Be$_4$ThN$_4$ [I4/m], Be-site Al (Al$_\text{Be}$) by ML-r2SCAN with HSE06 band edges (remark: further charges may be stable) -> (+/0) charge transition level above the VBM 2.34 eV
β-Ga2O3/β-In0.5Ga1.5O3 on β-AlIn0.5Ga0.5O3(010) by an ML model of a dielectric-dependent hybrid + SOC (remark: this method failed a lab check) -> CBO (β-In$_{0.5}$Ga$_{1.5}$O$_3$ relative to β-Ga$_2$O$_3$) -0.42 eV
calcium wolframate [Pbcn], neutral O vacancy (V$_\text{O}$), O-rich regime by ML-r²SCAN -> formation energy 5.46 eV
C$_{15}$H$_{12}$N$_2$O$_2$ [Cc], (010)-oriented surface by ML-r²SCAN -> ionization potential (IP) 5.24 eV
Sc2UO6 [P42/mnm] by ML-r2SCAN+U (remark: without LO-TO splitting) -> top zone-centre optical mode 764 cm^-1
Y$_3$In$_2$Al$_3$O$_{12}$ [Ia$\bar{3}$d] by ML-r²SCAN (remark: without LO-TO splitting) -> top zone-centre optical mode 824 cm^-1
MgSi$_2$ [P4/mmm] by ML-r²SCAN -> average linear thermal expansion coefficient at 300 K 16.6 ×10⁻⁶ K⁻¹
Rh(001) on top of LaAlO$_3$(10$\bar{1}$0) by ML-r2SCAN+rVV10 with HSE06 band edges -> electron barrier height 2.40 eV
amorphous SiO$_2$–HfO$_2$ dielectric stack incorporating a layer of Sr–Y–O with cation fractions of 50% Sr and 50% Y by ML-r²SCAN (remark: a learned potential made the glass; this method failed a lab check; the HfO2 is largely crystalline) -> ΔV$_{th}$ -0.839 V
LaBO$_3$(101) with a Bi$_4$Si$_3$O$_{12}$(100) overlayer by ML-r2SCAN+rVV10 with HSE06 band edges -> VBO (Bi$_4$Si$_3$O$_{12}$ relative to LaBO$_3$) 0.17 eV
CaIn$_2$ZrO$_6$ [R3] by ML-r²SCAN -> average electron effective mass 0.39 m₀
Cd$_2$TeSe [P$\bar{4}$m2], (112)-oriented surface, from the bulk band edges by ML-HSE06 -> ionization potential (IP) 5.91 eV